Machine-learning estimates, not calculations

Crystal & Functional & Remark & Work of separation [J/m^2] \\
\hline
P63/mcm Zr5Al3C(10-10) on Fd-3m LaRh2(100) & surrogate r2SCAN+rVV10 & - & 3.68 \\
P-42$_1$m BaS$_3$ (100) on I-4 BPO$_4$ (100) & surrogate r2SCAN+rVV10 & - & 0.96 \\
Pm-3m SrMg(110) on P3121 IrGe4(10-11) & surrogate r2SCAN+rVV10 & - & 1.92 \\
Fm-3m NdTe (100) on I4$_1$/amd YSi$_2$ (001) & surrogate r2SCAN+rVV10 & - & 1.23 \\
Fm-3m Ni(110) on F-43m BeTe(110) & surrogate r2SCAN+rVV10 & this method failed a lab check: work of separation & 1.87 \\
Pa-3 CuS$_2$ (110) on Pnma NiGe (101) & surrogate r2SCAN+rVV10 & - & 1.67 \\
I4/mmm TiAl$_3$ (101) on Fm-3m Pd (111) & surrogate r2SCAN+rVV10 & - & 4.68 \\
Fm-3m AcH$_2$ (110) on I-42d CdSiAs$_2$ (101) & surrogate r2SCAN+rVV10 & this method failed a lab check: work of separation & 1.53 \\
Na(110) on ZrC(110) (rock salt structure) & surrogate r2SCAN+rVV10 & this method has passed no lab check, and failed one on pairs that react & 1.42 \\
R-3m PdCoO$_2$ (01-15) on R-3m Ca$_2$PI (0001) & surrogate r2SCAN+rVV10 & this method failed a lab check: work of separation & 0.69 \\
Pm-3m TiRu (110) on R-3m B$_6$As (10-11) & surrogate r2SCAN+rVV10 & this method failed a lab check: work of separation & 4.59 \\
Fd-3m PrMg$_2$ (100) on I4$_1$md NbAs (001) & surrogate r2SCAN+rVV10 & - & 2.95 \\
R-3m RbHoSe$_2$ (11-20) on Pnma SrCaGe (001) & surrogate r2SCAN+rVV10 & - & 0.87 \\
I4$_1$/amd TiO$_2$ (112) on Cmc2$_1$ K$_2$Se$_3$ (010) & surrogate r2SCAN+rVV10 & - & 0.51 \\
P6$_3$/mmc Ti$_3$Al (0001) on P6$_3$/mmc K$_3$P (10-10) & surrogate r2SCAN+rVV10 & this method failed a lab check: work of separation & 0.79 \\
I4/mcm Ba$_3$SiO$_5$ (112) on Fddd Sc$_2$S$_3$ (001) & surrogate r2SCAN+rVV10 & - & 0.7 \\
P4$_2$/mnm ZnF$_2$ (100) on P-4m2 Si$_3$Ge (112) [diamond structure (110)] & surrogate r2SCAN+rVV10 & - & 1.67 \\
I-42m Ag$_2$BaGeS$_4$ (110) on Pnma SnSe (100) & surrogate r2SCAN+rVV10 & - & 0.67 \\
P4/nmm CaHBr (001) on P-31m BaSb$_2$O$_6$ (10-12) & surrogate r2SCAN+rVV10 & - & 0.46 \\
P63/mcm Ta5N6(0001) on P-3m1 Pr2O3(0001) & surrogate r2SCAN+rVV10 & this method failed a lab check: work of separation & 1.83 \\
P-6m2 WN (10-10) on Im-3m Cs (100) & surrogate r2SCAN+rVV10 & - & 1.13 \\
R-3m RbTbS$_2$ (10-14) on P2$_1$/m ZrS$_3$ (001) & surrogate r2SCAN+rVV10 & - & 0.29 \\
I4/mmm MoSi2(110) on P21/m In6S7(001) & surrogate r2SCAN+rVV10 & this method failed a lab check: work of separation & 1.13 \\
F-43m NiMnSb (110) on R32 Ni$_3$Se$_2$ (10-11) & surrogate r2SCAN+rVV10 & - & 1.5 \\
P6$_3$/mmc MoS$_2$ (0001) on P6$_3$mc AlN (0001)A & surrogate r2SCAN+rVV10 & - & 0.71 \\
La (111) on Al-terminated AlB$_2$ (0001) (aluminium diboride structure) & surrogate r2SCAN+rVV10 & this method has passed no lab check, and failed one on pairs that react & 2.43 \\
R-3m Y2C(0001) on Im-3m V(110) & surrogate r2SCAN+rVV10 & - & 2.83 \\
Pnnm CrB$_4$ (100) on P-3m1 MgBr$_2$ (0001) & surrogate r2SCAN+rVV10 & this method failed a lab check: work of separation & 0.67 \\
Fm-3m HfC (100) on Fm-3m Rh (100) & surrogate r2SCAN+rVV10 & - & 3.86 \\
RuAl (110) on Na$_2$O (111) (antifluorite structure) & surrogate r2SCAN+rVV10 & this method failed a lab check: a work of adhesion's change between two substrates & 0.59 \\
I4/mmm TiAl$_3$ (112) on P-3m1 La$_2$O$_3$ (01-11) & surrogate r2SCAN+rVV10 & this method failed a lab check: work of separation & 1.22 \\
Cc Cu$_2$GeS$_3$ (010) on Fm-3m K$_2$O (111) & surrogate r2SCAN+rVV10 & - & 0.45 \\